1. ErPd(TeO3)2Br [P21/c, no. 14]: ML-hybrid DFT (HSE06) (remark: 4f levels left out) predicted E_gap 3.2 eV
2. calcium manganese oxide (Ca2MnO3) [Immm, no. 71]: ML-hybrid DFT (HSE06) predicted E_gap 4.1 eV
3. sodium indium tin oxide (NaInSnO4) [C2/m, no. 12]: ML-hybrid DFT (HSE06) predicted E_gap 3.6 eV
4. aluminum titanium oxide (Al4Ti3O12) [P-3, no. 147]: ML-hybrid DFT (HSE06) predicted E_gap 4.2 eV
5. Nd2SO6 [C2/c, no. 15]: ML-hybrid DFT (HSE06) (remark: 4f levels left out) predicted E_gap 6.8 eV
6. RbTlSiAsS5 [P-1, no. 2]: ML-hybrid DFT (HSE06) predicted E_gap 3.0 eV
7. calcium palladium tungsten oxide (CaPd3W4O12) [Im-3, no. 204]: ML-hybrid DFT (HSE06) predicted E_gap 0.0 eV
8. KCaB2Y3O5Br6 [Cm]: ML-hybrid DFT (HSE06) predicted E_gap 3.3 eV
9. BaGe3Se4 [Pm, no. 6]: ML-DD-r2SCANH with spin-orbit coupling predicted E_gap 1.3 eV
10. Ga12Si12Te24As7W [P-4b2, no. 117]: ML-hybrid DFT (HSE06) predicted E_gap 0.7 eV
11. Rb2VSi3PdS9 [P-1]: ML-hybrid DFT (HSE06) predicted E_gap 2.1 eV
12. mercury holmium silver sulfide (HgHoAgS3) [C2/m, no. 12]: ML-HSE06+D3 (remark: 4f levels left out) predicted E_gap 1.6 eV
13. potassium hafnium chloride (K2HfCl6) [Fm-3m, no. 225]: ML-hybrid DFT (HSE06) predicted E_gap 5.3 eV
14. CrNbF6 [P312]: ML-hybrid DFT (HSE06) predicted E_gap 2.1 eV
15. C12H9BrClN3O3 [Cc, no. 9]: ML-hybrid DFT (HSE06) predicted E_gap 3.2 eV
16. C6H11AlCl2O [P-1]: ML-hybrid DFT (HSE06) predicted E_gap 6.2 eV